Estimates for ideal, clean interfaces

At the ML-r2SCAN+rVV10 level, a tetragonal Ba₂SnO₄ (001)/half-Heusler VFeSb (100) junction shows a work of separation of 1.5 J/m². According to ML-r2SCAN+rVV10, Pnma Ni2Si(001) on P63/mmc Mg(0001) has a work of separation of 2.8 J/m². At the ML-r2SCAN+rVV10 level, a cubic BAs (111)B/zircon-type ZrSiO₄ (100) junction shows a work of separation of 1 J/m². According to ML-r2SCAN+rVV10, a cubic NiAl (111)/trigonal Nd₂O₂S (0001) junction (remark: this method failed a lab check: work of separation) has a work of separation of 2.2 J/m². According to ML-r2SCAN+rVV10, a cubic Ir (111)/tetragonal Zr₂Si (211) junction has a work of separation of 5.2 J/m². According to ML-r2SCAN+rVV10, the V-terminated V₂AlC (0001)–Pt (111) interface (remark: this method has passed no lab check, and failed one on pairs that react) has a work of separation of 6.3 J/m². At the ML-r2SCAN+rVV10 level, Pm-3m Cu3Au(100) on Fd-3m Si(110) (remark: this method failed a lab check: work of separation) shows a work of separation of 3.1 J/m². At the ML-r2SCAN+rVV10 level, Pm-3m SmRh(111) on P-3m1 Sb2Te(0001) shows a work of separation of 2.2 J/m². According to ML-r2SCAN+rVV10, a hexagonal Cd (101̄0)/tetragonal Nb₃B₂ (100) junction has a work of separation of 2.7 J/m². At the ML-r2SCAN+rVV10 level, a tetragonal TaO₂ (100)/TiSi₂ (001) [Fddd] junction shows a work of separation of 1.8 J/m². According to ML-r2SCAN+rVV10, a cubic BeS (110)/tetragonal InGaAs₂ (100) [zincblende (110)] junction has a work of separation of 0.3 J/m². At the ML-r2SCAN+rVV10 level, Im-3m Cs(100) on I4/mmm In(001) shows a work of separation of 0.8 J/m². At the ML-r2SCAN+rVV10 level, P-6m2 ZrTe(10-11) on F-43m ScPtSb(110) (remark: this method failed a lab check: work of separation) shows a work of separation of 1.9 J/m². According to ML-r2SCAN+rVV10, the Ta₂B (101)–TiN (001) interface (remark: this method has passed no lab check, and failed one on pairs that react) has a work of separation of 3.6 J/m². According to ML-r2SCAN+rVV10, Ibam Ti6Ge5(110) on P6/mmm NbAu2(10-10) has a work of separation of 3.9 J/m². At the ML-r2SCAN+rVV10 level, Fm-3m TbTe(100) on Pmmn TaNi3(001) shows a work of separation of 2.2 J/m². According to ML-r2SCAN+rVV10, a cubic Mo₃Ge (100)/cubic HoTe (100) junction has a work of separation of 2 J/m². According to ML-r2SCAN+rVV10, the ZrN (110)–Rh (111) interface (remark: this method has passed no lab check, and failed one on pairs that react) has a work of separation of 4.1 J/m². According to ML-r2SCAN+rVV10, Cmc21 Ca3Ti2O7(100) on P63mc ZnO(11-20) has a work of separation of 2.2 J/m². At the ML-r2SCAN+rVV10 level, a tetragonal VNi₃ (101)/hexagonal NbAu₂ (101̄0) junction shows a work of separation of 5 J/m². At the ML-r2SCAN+rVV10 level, Cmcm ZrTe5(010) on Fm-3m Co2FeSi(111) shows a work of separation of 1.8 J/m². According to ML-r2SCAN+rVV10, F-43m CuI(110) on Pnma Sr3SiO(100) has a work of separation of 0.6 J/m². According to ML-r2SCAN+rVV10, a tetragonal Mo₂B (101)/trigonal Ni₂In₃ (101̄0) junction has a work of separation of 3.6 J/m². According to ML-r2SCAN+rVV10, a cubic Fe (110)/cubic TaC (100) junction has a work of separation of 3.1 J/m².